Estimates only: a machine-learned model predicted what each named method would give, and no value below is a calculation or measurement. Some random noise has been added.

Estimated r2SCAN work of separation after relaxation for the Cu(111)/TeO2(101) (paratellurite structure) interface after the addition of an amount of Mn equivalent to 0.56 ML (remark: not checked against measurements): 1.3 J/m2.
Next is Al2O3(0001) (corundum structure) coated with Ag(111), with C at a dose of 8.0e14 cm^-2 at the boundary (remark: not checked against measurements), where estimated r2SCAN puts the work of separation at 0.67 J/m2.
For a system consisting of a layer of Ag(111) on a substrate of rock salt-type SrO(001) with 1.2e15 atoms/cm² of Si sandwiched between them (remark: this method failed a lab check: a work of adhesion's change between two substrates), the estimated r2SCAN+rVV10 relaxed interfacial work of separation is 1.0 J/m2.
When the Os(0001)/GeO2(110) (rutile structure) interface after the addition of an amount of Cl equivalent to 1/2 ML (remark: not checked against measurements) is treated with estimated r2SCAN, the relaxed interfacial work of separation is 0.0 J/m².
The relaxed work of separation (impurity left on the energetically preferred surface) that estimated r2SCAN assigns to Tl(0001) on Zr-ended Zr2SnC(0001) (211 MAX structure) with Al at 1.29 monolayer coverage where the two meet (remark: not checked against measurements) is about 1.2 J/m².
